Within an ML model of a dielectric-dependent hybrid with spin–orbit coupling, Ba0.5Pb0.5SnO3/KTaO3 on CaZr0.5Sn0.5O3(001) (remark: this method failed a lab check) is found to have a band offset CBM(KTaO3) − CBM(Ba0.5Pb0.5SnO3) of 0.4 eV. HfNiCoPd (Pmmm) was studied in ML-DFT-r2SCAN, where its rigidity modulus equals 99 GPa. Within ML-r2SCAN with HSE06 band edges, Hf at the Al position (HfAl) in Ca3AlP3 (No. 62) (remark: further charges may be stable) is found to have a (0/-) CTL above the VBM of 1.7 eV. Sr2InMoO5N (No. 2) was studied in ML-DFT-r2SCAN, where its estimated bandgap energy equals 2.6 eV. NiSO4 (No. 62) was studied in ML-r2SCAN+rVV10, where its rigidity modulus equals 55 GPa. Within ML-r2SCAN+rVV10 with HSE06 band edges, Pnma Ca3SiO(001) on P42/mnm ZnF2(100) is found to have a band offset VBM(Ca3SiO) − VBM(ZnF2) of 5.8 eV. Co60Fe26Nb14 metallic glass was studied in ML-DFT-r2SCAN (remark: a learned potential made the glass), where its ΔE_f equals 0.1 eV per atom. Within ML-DFT-r2SCAN, ScGeO2(BO3) (No. 58) is found to have an estimated bandgap energy of 4.6 eV.